Surrogate-model predictions

Q: What does surrogate r2SCAN give for interstitial Co atoms, q = +3 in La2O3 (space group P-3m1) (hexagonal)?
A: The migration enthalpy is 1.37 eV.

Q: What does ML-r2SCAN give for I migration by the vacancy mechanism in CdTe (space group F-43m) (zinc-blende, on Te's site, paired with a vacancy of Te, charge +3)?
A: The long-range migration barrier is 1.27 eV.

Q: What does surrogate HSE06 give for the first-neighbour pair formed by Ge at a site normally held by Al and Mn at an interstitial site in α-Al2O3 (remark: shallow levels aren't counted)?
A: The ε(+4/+3) − E_V is 1.17 eV.

Q: What does surrogate r2SCAN give for migration of interstitial C in Ge (space group Fd-3m) (diamond-cubic, charge -2)?
A: The migration barrier is 0.67 eV.

Q: What does ML-predicted HSE06 give for a vacancy of C next to interstitial Na in 3C-SiC (space group F-43m)?
A: The pair binding energy (v_C(0) + Na_i(+1) → v_C–Na_i(+1)) is 1.02 eV.

Task: estimate the estimated HSE06 result for the V_N-F_i complex in wurtzite GaN (space group P63mc).
Answer: fixed-charge binding energy for v_N(+1) + F_i(+1) → v_N–F_i(+2) 2.65 eV

Q: What does ML-predicted HSE06 give for a complex of substitutional Lu on the Ga sublattice and Si substituting for O in beta-Ga2O3 (space group C2/m)?
A: The binding energy evaluated at mid-gap is -0.01 eV.

Q: What does ML-estimated r2SCAN give for Nb_i in charge state +1 in GaSb (space group F-43m) (zinc-blende)?
A: The migration barrier is 1.12 eV.

Task: estimate the surrogate r2SCAN result for the -1 state of N on O moving with a neighbouring V_O in HfO2 (polar orthorhombic).
Answer: migration barrier 2.88 eV

Task: estimate the ML-HSE06 result for the 1NN complex of Sn at a site normally held by In with Sb substituting for In in In0.5Ga0.5As, with In and Ga in alternate (001) planes (the real alloy is mostly random) (remark: shallow levels aren't counted).
Answer: +3/+1 thermodynamic level (from VBM) 0.59 eV

Q: What does ML-HSE06 give for In on the Hf site paired with an O_i interstitial in HfZrO4 (space group Pc) (an ordered alloy)?
A: The binding energy of the pair in charge state -3 is -0.02 eV.

Q: What does surrogate HSE06 give for Zn substituting for In beside Na replacing an In atom in bixbyite In2O3 (remark: shallow levels aren't counted)?
A: The position of the +1/0 level above the VBM is 0.55 eV.

Q: What does estimated HSE06 give for Li at an interstitial site adjacent to an interstitial Li atom in diamond?
A: The binding energy of the neutral pair is 3.14 eV.

Q: What does ML-predicted r2SCAN give for Ga hopping via vacancies in GeO2 (space group P42/mnm) (rutile, on Ge's site, paired with a vacancy of Ge, charge -5)?
A: The migration barrier is 2.55 eV.

Task: estimate the ML-r2SCAN result for B_int with charge -1 in bixbyite Y2O3.
Answer: migration enthalpy 1.54 eV

Task: estimate the surrogate HSE06 result for the nearest-neighbour configuration of the K_i defect and one Si atom in place of a host Zn atom in wurtzite ZnO.
Answer: binding energy (positive if they attract) (Si_Zn(+2) + K_i(+1) → Si_Zn–K_i(+3)) -1.01 eV

Task: estimate the surrogate r2SCAN result for Cr_i carrying total charge +1 in orthorhombic YF3.
Answer: migration barrier 1.26 eV

Task: estimate the ML-estimated HSE06 result for Ga substituting for Zn and the Mg_Zn substitutional defect on neighbouring sites in zinc-blende ZnS.
Answer: binding energy (positive if they attract) (Ga_Zn(-1) + Mg_Zn(0) → Ga_Zn–Mg_Zn(-1)) 0.07 eV

Task: estimate the estimated HSE06 result for a Te_As substitution paired with a Ni atom at an interstitial site in zinc-blende BAs.
Answer: binding energy with the Fermi level at the conduction band's bottom -0.06 eV

Q: What does ML-predicted HSE06 give for the first-neighbour pair formed by substitutional Mn on the Mo site and a single Nb atom replacing Mo in 2H-MoS2 (space group P63/mmc)?
A: The energy gain upon Mn_Mo(0) + Nb_Mo(-1) → Mn_Mo–Nb_Mo(-1) is -0.05 eV.

Q: What does ML-predicted HSE06 give for substitutional Bi on the Ge site paired with Ag substituting for Si at nearest-neighbour distance in zinc-blende SiGe (an ordered alloy)?
A: The pair binding energy for a Fermi level at the valence band's top is 0.29 eV.

Q: What does ML-predicted HSE06 give for Si replacing a N atom paired with Y at a Si site in β-Si3N4?
A: The complex binding energy for total charge +1 is 2.07 eV.

Task: estimate the ML-HSE06 result for Ge on the Sr sublattice paired with the N_i defect at nearest-neighbour distance in tetragonal SrTiO3 (remark: shallow levels aren't counted).
Answer: thermodynamic +5/+4 level above the valence band 0.91 eV

Q: What does ML-estimated r2SCAN give for H interstitial with charge +1 in rhombohedral LaAlO3?
A: The migration energy is 0.48 eV.

Task: estimate the ML-estimated r2SCAN result for diffusing W interstitials in the +3 charge state in Si2N2O (space group Cmc21) (orthorhombic).
Answer: migration barrier 1.19 eV

Task: estimate the surrogate HSE06 result for the Ta_W-C_i complex in 2H-WSe2.
Answer: fixed-charge binding energy for Ta_W(-1) + C_i(0) → Ta_W–C_i(-1) 0.29 eV

Q: What does ML-HSE06 give for a complex of Zn occupying one Sc site and one Cl atom in place of a host O atom at nearest-neighbour separation in cubic Sc2O3 (space group Ia-3) (remark: shallow levels aren't counted)?
A: The ε(0/-2) − E_V is 5.3 eV.

Task: estimate the ML-HSE06 result for the Ge_Ga substitutional defect as a nearest neighbour of the K_i defect in cubic GaP.
Answer: energy lowering upon pairing, Ge_Ga(+1) + K_i(+1) → Ge_Ga–K_i(+2) -0.34 eV

Q: What does estimated HSE06 give for interstitial Fe and As on the In sublattice side by side in zinc-blende InP?
A: The binding energy of the complex formed via As_In(0) + Fe_i(+1) → As_In–Fe_i(+1) is 0.64 eV.

Task: estimate the ML-estimated HSE06 result for the Cl_O-Hf_Zr complex in monoclinic ZrO2 (remark: shallow levels aren't counted).
Answer: transition level above valence band (+3/+1) 0.53 eV

Q: What does estimated HSE06 give for the Fe_Al-V_N complex in w-AlN?
A: The fixed-charge binding energy (q = 0) is 1.77 eV.

Task: estimate the ML-estimated HSE06 result for B on Be's site next to interstitial Li in wurtzite BeO.
Answer: complex binding energy for total charge -2 3.27 eV